Crystal	Symmetry	Method	Result
Pt₂Sn₃Y₃	P6̄2m, No. 189	ML-r2SCAN	plasma energy ħω_p 4.1 eV
Ag₂Ga₅Zn₂	P1̄, No. 2	ML-r2SCAN	plasma energy ħω_p 6.7 eV
LaN₄Ti₄	I4/m, No. 87	ML-r2SCAN, from the Fermi surface	directionally averaged Drude plasma energy 3.6 eV
LiZn2CuPd12	Cmm2	ML-r2SCAN	plasma energy ħω_p 4.7 eV
GaHfSe	P4/nmm, No. 129	ML-r2SCAN	plasma energy ħω_p 4.8 eV
La₃O₂Pb	Ibam, No. 72	ML-r2SCAN	plasma energy ħω_p 2.6 eV
Ni₃Si₆Y₂	P3̄m1, No. 164	ML-r2SCAN	plasma energy ħω_p 4.0 eV
Hf4Te3C4Se	C2/m	ML-r2SCAN	plasma energy ħω_p 2.7 eV
Pt₄Si₄Sr₃	P4/m, No. 83	ML-r2SCAN	plasma energy ħω_p 3.3 eV
Nb₃Ru₈Zr	P3m1, No. 156	ML-r2SCAN	plasma energy ħω_p 2.7 eV
MnFeAl2	Cmmm	ML-r2SCAN	plasma energy ħω_p 3.0 eV
Mo2Ir5Pt5	Fm-3m	ML-r2SCAN	plasma energy ħω_p 4.5 eV